# Properties predicted by machine learning (not first-principles results)

crystal, symmetry, functional, result
trigonal SnB2O3F2, No. 157, ML-GW (G0W0 from r²SCAN), estimated smallest direct gap including spin–orbit coupling (SOC) 7.40 eV
tetragonal YMnFeSi2, No. 119, ML-DFT (r2SCAN), real part of the dielectric constant at a wavelength of 633 nm 3.1